# Machine-learning estimates for possibly hypothetical materials (not calculations)

a-ZrO2 with a Ru3Hf overlayer was studied in ML-r2SCAN meta-GGA (remark: a learned potential made the glass), where its work per unit area to separate the interface without relaxation equals 3.05 J/m2. Within ML-r2SCAN meta-GGA, Pd3Ti on amorphous ZrO2 with 4.5 O/nm² between them (remark: a learned potential made the glass) is found to have a work per unit area to separate the interface without relaxation of 3.82 J/m2. Within ML-r2SCAN meta-GGA, a-ZrO2 with a crystalline NiV overlayer (remark: a learned potential made the glass) is found to have a work per unit area to separate the interface without relaxation of 3.51 J/m2. Within ML-r2SCAN meta-GGA, MgPd on amorphous HfO2 (remark: a learned potential made the glass) is found to have a work per unit area to separate the interface without relaxation of 1.93 J/m2. In3Si on amorphous Al2O3 with 2 O/nm² between them was studied in ML-r2SCAN meta-GGA (remark: a learned potential made the glass), where its work per unit area to separate the interface without relaxation equals 1.49 J/m2. largely disordered Tl3Ta on amorphous SiO2 was studied in ML-r2SCAN meta-GGA (remark: a learned potential made the glass), where its work per unit area to separate the interface without relaxation equals 0.31 J/m2. Within ML-r2SCAN meta-GGA, a-HfSiO4 with a TlAg overlayer (remark: a learned potential made the glass) is found to have a work per unit area to separate the interface without relaxation of 0.23 J/m2. a-HfO2 with a CaLa overlayer was studied in ML-r2SCAN meta-GGA (remark: a learned potential made the glass), where its work per unit area to separate the interface without relaxation equals 2.99 J/m2.